Estimated by a model fitted to DFT

With ML-predicted HSE06, we obtain for Ag on Si's site next to interstitial C in diamond cubic Si (space group Fd-3m) (remark: shallow levels aren't counted) a (-/0) acceptor level above the valence band of 0.63 eV. Calculations on the V_O-K_i associate in theta-aluminum oxide with surrogate HSE06 (remark: shallow levels aren't counted) yield a (+/3+) transition level above the valence band of 2.71 eV. Calculations on the Mn_Cu-Si_Cu associate in cuprite (copper(I) oxide) with ML-HSE06 (remark: shallow levels aren't counted) yield a (0/+) donor level above the valence band of 1.32 eV. With ML-estimated HSE06, we obtain for the Li_Hf-Sc_Hf associate in polar orthorhombic hafnia (space group Pca21) (remark: shallow levels aren't counted) a (-/0) acceptor level above the valence band of 1.13 eV. Calculations on Li on Ga's site next to a vacancy of Ga in beta-Ga2O3 (space group C2/m) with surrogate HSE06 (remark: shallow levels aren't counted) yield a (2-/-) double acceptor level above the valence band of 2.06 eV. Calculations on the Co_i-Li_i associate in m-zirconium dioxide with ML-HSE06 (remark: shallow levels aren't counted) yield a (0/+) donor level above the valence band of 4.52 eV. With ML-HSE06, we obtain for the C_i-Fe_i associate in α-quartz silica (remark: shallow levels aren't counted) a (0/+) donor level above the valence band of 3.61 eV. With surrogate HSE06, we obtain for the N_O-P_Sc associate in C-type scandia (remark: shallow levels aren't counted) a (-/+) transition level above the valence band of 4.25 eV. With ML-HSE06, we obtain for the Nb_Si-O_N associate in beta-silicon nitride (remark: shallow levels aren't counted) a (3-/2-) triple acceptor level above the valence band of 5.47 eV. Calculations on the K_Ga-N_i associate in α-gallium nitride with surrogate HSE06 (remark: shallow levels aren't counted) yield a (+/2+) double donor level above the valence band of 0.22 eV. With estimated HSE06, we obtain for the Cd_Al-Ge_Al associate in wurtzite aluminum nitride (remark: shallow levels aren't counted) a (2-/0) transition level above the valence band of 5.16 eV. Calculations on As on C's site next to In on C's site in C (space group Fd-3m) with ML-predicted HSE06 (remark: shallow levels aren't counted) yield a (+/2+) double donor level above the valence band of 0.51 eV. With ML-estimated HSE06, we obtain for the B_W-Ga_Se associate in 2H-tungsten diselenide (space group P63/mmc) (remark: shallow levels aren't counted) a (2-/-) double acceptor level above the valence band of 0.91 eV. With surrogate HSE06, we obtain for the Be_Ga-Si_Ga associate in IGZO (space group P2/m) (alloy with ordered site occupancy) (remark: shallow levels aren't counted) a (0/+) donor level above the valence band of 0.49 eV. With ML-HSE06, we obtain for the Mg_W-Na_i associate in tungstenite (tungsten disulfide) (space group P63/mmc) (remark: shallow levels aren't counted) a (-/0) acceptor level above the valence band of 0.15 eV. With surrogate HSE06, we obtain for the As_Si-Mg_Si associate in zinc blende Si0.5Ge0.5 (space group F-43m) (alloy with ordered site occupancy) (remark: shallow levels aren't counted) a (-/0) acceptor level above the valence band of 0.1 eV. With estimated HSE06, we obtain for the B_Si-Sr_Si associate in 4H-silicon carbide (remark: shallow levels aren't counted) a (3-/2-) triple acceptor level above the valence band of 2.44 eV. Calculations on the In_Hf-Cu_i associate in hafnium silicate (space group I41/amd) with estimated HSE06 (remark: shallow levels aren't counted) yield a (0/+) donor level above the valence band of 2.83 eV. Calculations on the Ag_In-H_i associate in CuAu-I ordered In0.5Ga0.5As (alloy with ordered site occupancy) with ML-estimated HSE06 (remark: shallow levels aren't counted) yield a (-/0) acceptor level above the valence band of 0.05 eV. With estimated HSE06, we obtain for the Sb_Y-O_i associate in cubic yttria (space group Ia-3) (remark: shallow levels aren't counted) a (2-/0) transition level above the valence band of 3.7 eV. Calculations on W on B's site next to interstitial Mn in BN (space group F-43m) with ML-HSE06 (remark: shallow levels aren't counted) yield a (+/2+) double donor level above the valence band of 2.88 eV. Calculations on the Ag_In-B_In associate in cubic indium phosphide (space group F-43m) with surrogate HSE06 (remark: shallow levels aren't counted) yield a (-/0) acceptor level above the valence band of 0.27 eV. With estimated HSE06, we obtain for Ca on Ga's site next to interstitial vanadium (V, which isn't a vacancy) in zinc-blende GaAs (space group F-43m) (remark: shallow levels aren't counted) a (0/+) donor level above the valence band of 0.73 eV. Calculations on the N_O-Si_Zr associate in ordered Hf0.5Zr0.5O2 (space group Pc) (alloy with ordered site occupancy) with ML-HSE06 (remark: shallow levels aren't counted) yield a (+/2+) double donor level above the valence band of 2.23 eV.